# Estimates from a network trained on simulations for materials that may not exist

ML-HSE06+SOC run on In0.375Ga0.625Sb/In0.5Al0.125Ga0.375Sb on In0.875Ga0.125Sb(001) (remark: this method failed a lab check) finished: valence-band offset (In0.375Ga0.625Sb minus In0.5Al0.125Ga0.375Sb) = 0.10 eV